{"compound": "non-crystalline Ge₀.₂₁Si₀.₂₂Sb₀.₁₁Te₀.₁₇S₀.₂₉", "method": "ML-r2SCAN+D3", "remark": "a learned potential made the glass", "ΔEf [eV per atom]": -0.15}
{"compound": "non-crystalline Ga₀.₁₈As₀.₂Te₀.₆₂", "method": "ML-r2SCAN+D3", "remark": "a learned potential made the glass", "ΔEf [eV per atom]": -0.05}
{"compound": "amorphous Ge20Si20Te60", "method": "ML-r2SCAN+D3", "remark": "a learned potential made the glass", "ΔEf [eV per atom]": 0.05}
{"compound": "amorphous As78La14Al8 oxynitride with 36% N", "method": "ML-r2SCAN meta-GGA", "remark": "a learned potential made the glass", "ΔEf [eV per atom]": -1.62}
{"compound": "non-crystalline Ge₀.₀₇Si₀.₂Sb₀.₀₇Te₀.₁₁Se₀.₅₅", "method": "ML-r2SCAN+D3", "remark": "a learned potential made the glass", "ΔEf [eV per atom]": -0.26}
{"compound": "non-crystalline Si₀.₇₅La₀.₁₅Mg₀.₁O₁.₈₂₅", "method": "ML-r2SCAN meta-GGA", "remark": "a learned potential made the glass", "ΔEf [eV per atom]": -3.04}
{"compound": "non-crystalline Ga₀.₁₇Ge₀.₀₅Sb₀.₁₅Se₀.₆₃", "method": "ML-r2SCAN+D3", "remark": "a learned potential made the glass", "ΔEf [eV per atom]": -0.36}
{"compound": "non-crystalline SiLaAlOxNy (Si:La:Al = 75:19:6, O:N = 74:26)", "method": "ML-r2SCAN meta-GGA", "remark": "a learned potential made the glass", "ΔEf [eV per atom]": -2.54}
{"compound": "non-crystalline Sb₀.₄₉S₀.₅₁", "method": "ML-r2SCAN+D3", "remark": "a learned potential made the glass", "ΔEf [eV per atom]": -0.17}
{"compound": "amorphous Si46Y44Ti10 oxide", "method": "ML-r2SCAN meta-GGA", "remark": "a learned potential made the glass", "ΔEf [eV per atom]": -3.34}
{"compound": "amorphous Si27Se46Te27", "method": "ML-r2SCAN+D3", "remark": "a learned potential made the glass", "ΔEf [eV per atom]": -0.22}
{"compound": "non-crystalline Si₀.₆₁La₀.₂₁Al₀.₁₈O₁.₈₀₅", "method": "ML-r2SCAN meta-GGA", "remark": "a learned potential made the glass", "ΔEf [eV per atom]": -3.14}
{"compound": "non-crystalline Si₀.₅₁Mg₀.₂₆Sr₀.₂₃O₁.₅₁", "method": "ML-r2SCAN meta-GGA", "remark": "a learned potential made the glass", "ΔEf [eV per atom]": -3.05}
{"compound": "non-crystalline TaSiYScOxNy (Ta:Si:Y:Sc = 46:31:20:3, O:N = 60:40)", "method": "ML-r2SCAN meta-GGA", "remark": "a learned potential made the glass", "ΔEf [eV per atom]": -2.30}
{"compound": "amorphous As86Ti9Y5 oxynitride with 39% N", "method": "ML-r2SCAN meta-GGA", "remark": "a learned potential made the glass", "ΔEf [eV per atom]": -1.37}
{"compound": "non-crystalline Ga₀.₀₉As₀.₃₁Se₀.₆", "method": "ML-r2SCAN+D3", "remark": "a learned potential made the glass", "ΔEf [eV per atom]": -0.14}
{"compound": "amorphous Si51Sr44Ti5 oxide", "method": "ML-r2SCAN meta-GGA", "remark": "a learned potential made the glass", "ΔEf [eV per atom]": -3.15}
{"compound": "amorphous Ge23S38Te39", "method": "ML-r2SCAN+D3", "remark": "a learned potential made the glass", "ΔEf [eV per atom]": -0.10}
{"compound": "non-crystalline Si₀.₅₁Ta₀.₂₆Ti₀.₂₃O₂.₁₃", "method": "ML-r2SCAN meta-GGA", "remark": "a learned potential made the glass", "ΔEf [eV per atom]": -2.93}
{"compound": "non-crystalline Ga₀.₁₄Si₀.₁Se₀.₇₆", "method": "ML-r2SCAN+D3", "remark": "a learned potential made the glass", "ΔEf [eV per atom]": -0.27}
{"compound": "non-crystalline Ga₀.₁₁Te₀.₁₅Se₀.₁₁S₀.₆₃", "method": "ML-r2SCAN+D3", "remark": "a learned potential made the glass", "ΔEf [eV per atom]": -0.10}
{"compound": "non-crystalline Sr₀.₅₂Si₀.₄₂Mg₀.₀₆O₁.₄₂", "method": "ML-r2SCAN meta-GGA", "remark": "a learned potential made the glass", "ΔEf [eV per atom]": -3.16}
{"compound": "non-crystalline Ge₀.₇₁Ta₀.₂₃Sc₀.₀₆O₂.₀₈₅", "method": "ML-r2SCAN meta-GGA", "remark": "a learned potential made the glass", "ΔEf [eV per atom]": -2.39}
{"compound": "non-crystalline Ge₀.₃₁Si₀.₁₂As₀.₂₅Se₀.₂₄S₀.₀₈", "method": "ML-r2SCAN+D3", "remark": "a learned potential made the glass", "ΔEf [eV per atom]": -0.07}